Surrogate-model predictions

| Compound | Space group | Theory | Highest plasma frequency [eV] |
|---|---|---|---|
| TiZnAg5SnAu4 | #6 | ML-r2SCAN | 4.52 |
| La2Ru2Zn2C | #12 | ML-r2SCAN | 3.82 |
| La3Ir4Ga2 | #12 | ML-r2SCAN | 3.75 |
| Mg5Al2As | #140 | ML-r2SCAN | 4.45 |